Within ML-DFT (r2SCAN), DyCuCd (P-62m) is found to have a phonon-limited resistivity at 300 K of 31.2 μΩ cm.

SrAgSn (I4/mmm) was studied in ML-DFT (r2SCAN), where its phonon-limited resistivity at 300 K equals 33.5 μΩ cm.

CuPd2Al5 (I4/mmm) was studied in ML-DFT (PBEsol), where its phonon-limited resistivity at 300 K equals 8.5 μΩ cm.

Mn7Ge4 (R3m) was studied in ML-DFT (r2SCAN), where its phonon-limited resistivity at 300 K equals 171 μΩ cm.

Ni2O3 (nickel(III) oxide) (Ia-3) was studied in ML-DFT (PBEsol), where its phonon-limited resistivity at 300 K equals 30.2 μΩ cm.

Ho3As2S (Immm) was studied in ML-DFT (r2SCAN), where its phonon-limited resistivity at 300 K equals 17.0 μΩ cm.

Within ML-DFT (r2SCAN), Lu3SiTeSe2 (Amm2) is found to have a phonon-limited resistivity at 300 K of 38.9 μΩ cm.

LaPd2Sn (Pnma) was studied in ML-DFT (r2SCAN), where its phonon-limited resistivity at 300 K equals 106 μΩ cm.

La2Pd5Zn2 (P4/mmm) was studied in ML-DFT (r2SCAN), where its phonon-limited resistivity at 300 K equals 20.3 μΩ cm.

Sc6Tl4GeAu (Cmmm) was studied in ML-DFT (r2SCAN), where its phonon-limited resistivity at 300 K equals 50 μΩ cm.

Within ML-DFT (PBEsol), Ca3YCu20 (P321) is found to have a phonon-limited resistivity at 300 K of 10.4 μΩ cm.

Within ML-DFT (r2SCAN), Zr2AlCoB2 (R3m) is found to have a phonon-limited resistivity at 300 K of 39.4 μΩ cm.

Within ML-DFT (r2SCAN), Tb4Ta2Ga18Co6Ir (R3m) is found to have a phonon-limited resistivity at 300 K of 75 μΩ cm.

Within ML-DFT (r2SCAN), V6P5 (C2/m) is found to have a phonon-limited resistivity at 300 K of 97 μΩ cm.

Zr2SnN (F-43m) was studied in ML-DFT (PBEsol), where its phonon-limited resistivity at 300 K equals 27.7 μΩ cm.

NiPtS2 (Pmmm) was studied in ML-DFT (r2SCAN), where its phonon-limited resistivity at 300 K equals 24.8 μΩ cm.

HoNiSn (P-62m) was studied in ML-DFT (r2SCAN), where its phonon-limited resistivity at 300 K equals 29.4 μΩ cm.

Y2FeCo3 (P4_332) was studied in ML-DFT (r2SCAN), where its phonon-limited resistivity at 300 K equals 48 μΩ cm.

Within ML-DFT (PBEsol), Hf12Ni2AuN14 (P-1) is found to have a phonon-limited resistivity at 300 K of 73 μΩ cm.

ScTe (scandium monotelluride) (Fm-3m) was studied in ML-DFT (PBEsol), where its phonon-limited resistivity at 300 K equals 52 μΩ cm.

LiZn6Te (I4/mmm) was studied in ML-DFT (PBEsol), where its phonon-limited resistivity at 300 K equals 16.4 μΩ cm.

Sr4Ca2Mg6Ir3Pt2 (P1) was studied in ML-DFT (r2SCAN), where its phonon-limited resistivity at 300 K equals 35.4 μΩ cm.

Eu2Sn (I4/mmm) was studied in ML-PBEsol + SOC, where its phonon-limited resistivity at 300 K equals 62 μΩ cm.

Mn5Ge2C3 (R-3m) was studied in ML-DFT (PBEsol), where its phonon-limited resistivity at 300 K equals 55 μΩ cm.

Within ML-DFT (r2SCAN), Hf3BeN2 (Cmcm) is found to have a phonon-limited resistivity at 300 K of 27.2 μΩ cm.

Ti3OsIr (I4mm) was studied in ML-DFT (r2SCAN), where its phonon-limited resistivity at 300 K equals 10.8 μΩ cm.

Within ML-DFT (r2SCAN), BaPd2As2 (I4/mmm) is found to have a phonon-limited resistivity at 300 K of 35.4 μΩ cm.

NbCoSi3 (I4mm) was studied in ML-DFT (r2SCAN), where its phonon-limited resistivity at 300 K equals 27.9 μΩ cm.

BaYCdIr (R3m) was studied in ML-DFT (PBEsol), where its phonon-limited resistivity at 300 K equals 42.8 μΩ cm.

RhCu2In (P4_2/mmc) was studied in ML-DFT (r2SCAN), where its phonon-limited resistivity at 300 K equals 8.6 μΩ cm.

Dy7AlS5 (C2/m) was studied in ML-DFT (r2SCAN), where its phonon-limited resistivity at 300 K equals 69 μΩ cm.

Zr3Cu6GeAu2C2 (P-6m2) was studied in ML-DFT (PBEsol), where its phonon-limited resistivity at 300 K equals 37.6 μΩ cm.